Estimates, from a fitted model

ML-estimated volume per atom V₀ [Å³]:
P21/m AgMoS3F is 19.7
LuGe2 (Cmmm, No. 65) is 19.6
CeGe0.1Si0.9NO2 is 13.8
YAu2 is 20
VCdBaO4 is 15.6
La5Re24 is 17.9
RhSe2F7 is 15.1
TaSK3O7 is 15.5